Surrogate-model predictions

| crystal | symmetry | case | functional | remark | result |
|---|---|---|---|---|---|
| hexagonal GaN | - | sulfur-barium pair (S$_\text{N}$–Ba$_\text{Ga}$) | ML-DFT-HSE06 | shallow levels aren't counted | donor level (1+/0) above E$_{v}$ 0.73 eV |
| baddeleyite (ZrO$_{2}$) | - | tantalum-sodium pair (Ta$_\text{Zr}$–Na$_\text{Zr}$) | ML-predicted DFT-HSE06 | shallow levels aren't counted | transition level (0/2−) above E$_{v}$ 1.44 eV |
| beta-Ga2O3 | C2/m | Mo on Ga's site next to Si on O's site | ML-estimated DFT-HSE06 | shallow levels aren't counted | acceptor level (0/1−) above E$_{v}$ 3.35 eV |
| cubic GaAs | - | lithium-oxygen pair (Li$_\text{i}$–O$_\text{As}$) | surrogate DFT-HSE06 | shallow levels aren't counted | transition level (2+/0) above E$_{v}$ 0.46 eV |
| rutile SnO$_{2}$ | P4$_{2}$/mnm, #136 | sulfur-boron pair (S$_\text{O}$–B$_\text{Sn}$) | surrogate DFT-HSE06 | shallow levels aren't counted | transition level (1+/1−) above E$_{v}$ 2 eV |
| diamond cubic Si | Fd-3m, #227 | complex formed by interstitial vanadium and interstitial carbon | ML-DFT-HSE06 | shallow levels aren't counted | donor level (1+/0) above E$_{v}$ 0.77 eV |
| 3C-SiC | F-43m | Al on Si's site next to Hf on C's site | surrogate DFT-HSE06 | shallow levels aren't counted | acceptor level (0/1−) above E$_{v}$ 2.11 eV |
| monoclinic HfO$_{2}$ | P2$_{1}$/c, #14 | nitrogen-silver pair (N$_\text{O}$–Ag$_\text{Hf}$) | ML-predicted DFT-HSE06 | shallow levels aren't counted | double donor level (2+/1+) above E$_{v}$ 1.59 eV |
| hexagonal La$_{2}$O$_{3}$ | - | fluorine-carbon pair (F$_\text{O}$–C$_\text{La}$) | ML-DFT-HSE06 | shallow levels aren't counted | transition level (4−/6−) above E$_{v}$ 5.11 eV |
| tetragonal SrTiO$_{3}$ | I4/mcm, #140 | lithium-vacancy pair (Li$_\text{i}$–V$_\text{Ti}$) | estimated DFT-HSE06 | shallow levels aren't counted | transition level (1+/3−) above E$_{v}$ 1.17 eV |
| cubic Sc$_{2}$O$_{3}$ | - | titanium-titanium pair (Ti$_\text{Sc}$–Ti$_\text{Sc}$) | estimated DFT-HSE06 | shallow levels aren't counted | double acceptor level (1−/2−) above E$_{v}$ 5.31 eV |
| monoclinic InGaZnO$_{4}$ | P2/m, #10 | rhenium-boron pair (Re$_\text{Ga}$–B$_\text{In}$), compositionally ordered alloy | ML-DFT-HSE06 | shallow levels aren't counted | donor level (1+/0) above E$_{v}$ 2.9 eV |
| alpha-quartz SiO$_{2}$ | - | hydrogen-vacancy pair (H$_\text{i}$–V$_\text{O}$) | ML-estimated DFT-HSE06 | shallow levels aren't counted | donor level (1+/0) above E$_{v}$ 5.48 eV |
| BN | F-43m | F on N's site next to Si on N's site | surrogate DFT-HSE06 | shallow levels aren't counted | double donor level (2+/1+) above E$_{v}$ 0.64 eV |
| cubic BAs | F-43m, #216 | copper-aluminum pair (Cu$_\text{i}$–Al$_\text{B}$) | ML-DFT-HSE06 | shallow levels aren't counted | transition level (1+/1−) above E$_{v}$ 1.7 eV |
| rutile GeO2 | P42/mnm | Mg on Ge's site next to Nb on Ge's site | ML-estimated DFT-HSE06 | shallow levels aren't counted | acceptor level (0/1−) above E$_{v}$ 0.8 eV |
| C | Fd-3m | Sn on C's site next to interstitial N | ML-DFT-HSE06 | shallow levels aren't counted | donor level (1+/0) above E$_{v}$ 1.98 eV |
| cuprite (Cu$_{2}$O) | - | sodium-lutetium pair (Na$_\text{Cu}$–Lu$_\text{Cu}$) | ML-predicted DFT-HSE06 | shallow levels aren't counted | double donor level (2+/1+) above E$_{v}$ 1.26 eV |
| rhombohedral LaAlO3 | R-3c | Al on La's site next to a vacancy of La | ML-DFT-HSE06 | shallow levels aren't counted | donor level (1+/0) above E$_{v}$ 0.5 eV |
| zinc blende InP | F-43m, #216 | carbon-beryllium pair (C$_\text{P}$–Be$_\text{In}$) | surrogate DFT-HSE06 | shallow levels aren't counted | transition level (1+/1−) above E$_{v}$ 0.26 eV |
| rutile (TiO$_{2}$) | - | phosphorus-niobium pair (P$_\text{Ti}$–Nb$_\text{Ti}$) | estimated DFT-HSE06 | shallow levels aren't counted | acceptor level (0/1−) above E$_{v}$ 3.22 eV |
| CaF2 | Fm-3m | O on F's site next to Re on Ca's site | estimated DFT-HSE06 | shallow levels aren't counted | acceptor level (0/1−) above E$_{v}$ 7.32 eV |
| diamond-cubic Ge | Fd-3m | Al on Ge's site next to Au on Ge's site | ML-DFT-HSE06 | shallow levels aren't counted | double acceptor level (1−/2−) above E$_{v}$ 0.47 eV |
| zinc blende Si$_{0.5}$Ge$_{0.5}$ | - | hydrogen-aluminum pair (H$_\text{i}$–Al$_\text{Ge}$), compositionally ordered alloy | ML-DFT-HSE06 | shallow levels aren't counted | transition level (0/2−) above E$_{v}$ 1.01 eV |